Estimates, from a fitted model

# ML-estimated thermal conductivity [W/(cm K)]; ML-estimated Debye characteristic temperature [K]; ML-estimated rigidity modulus [gigapascals]
BrCl3 (bromine trichloride) (P-1, No. 2), 0.011 140 4.5
RbPb2Cl5, 0.0047 147 9
Tl7V2CrSe10, 0.0030 129 9
Er5(GeO)2, 0.032 301 60
MgZnSn2As4, 0.038 274 28
ZrAg8S6, 0.0030 177 16
Nb5Ga2Sn, 0.12 347 80
KCaZrF7, 0.016 343 24
CdAgBi, 0.22 143 16
Zr0.56Ti0.56Ir0.98Sb0.9, 0.073 295 72
K3GeOsBr9, 0.0044 135 6.8
FeSbO, 0.051 420 78
AgAs2, 0.040 215 23
Gd2NiPdS6, 0.022 286 33
LaMoP3O12, 0.025 414 35
YbZn2Bi2, 0.019 164 19